ML-DFT-r2SCAN predicts that a neutral vacancy on the magnesium sublattice in cubic Mg₇Pt (Im-3m, cubic) (Mg-rich conditions) has a formation enthalpy of 0.54 eV.
ML-DFT-r2SCAN predicts that monoclinic Y₃Ag₅NCl₁₁ (P2, monoclinic) (at T = 300 K) has a k_L (no isotope scattering) of 0.33 W/(m K).